crystal & symmetry & case & functional & remark & result \\
\hline
BeTe(110)/VSi$_2$ interface & - & - & ML-DFT-r2SCAN & - & interface energy 1.7 J/m² \\
rubidium hexafluorogermanate & Fm$\bar{3}$m & (111) facet, from the bulk band edges & ML-DFT-r2SCAN & - & ionization energy 8.6 eV \\
stack with Sc oxide between amorphous SiO$_2$ and amorphous HfO$_2$ at a coverage of 3.6×10¹⁴ cations/cm² & - & - & ML-DFT-r2SCAN & a learned potential made the glass; this method failed a lab check; the HfO2 is largely crystalline & threshold shift -0.12 V \\
Al with Cd in solid solution (650 K) & - & - & ML-DFT-r2SCAN & - & free energy of segregation to grain boundaries -0.4 eV \\
Ag with Y in solid solution (900 K) & - & - & ML-DFT-r2SCAN & - & free energy of segregation to grain boundaries -0.4 eV \\
amorphous W48Si24Sn16In12 oxide & - & - & ML-r2SCAN+rVV10 & a learned potential made the glass & formation energy -2.3 eV/atom \\
Al$_5$BiP$_4$ & Amm2 & - & ML-r2SCAN+rVV10 & - & predicted band gap 0.2 eV \\
scheelite CaWO$_4$(112) grown on fcc Ag(111) & - & - & ML-r2SCAN+rVV10 & this method failed a lab check & work of separation 0.7 J/m² \\
amorphous Al$_{0.77}$Si$_{0.12}$Sc$_{0.11}$O$_{1.56}$ & - & - & ML-DFT-HSE06 & a learned potential made the glass & predicted gap with tail states 5.4 eV \\
SrPbSi$_3$O$_9$ & P$\bar{6}$c2 & - & ML-DFT-HSE06 & - & electronic permittivity 2.9 \\
Ag8SiSe6 & Pmn21 & (110) surface & ML-DFT-r2SCAN & - & ionization energy 5.4 eV \\
BaZnSi$_2$P$_4$ & I$\bar{4}$ & - & ML-DFT-HSE06 & - & electronic permittivity 9 \\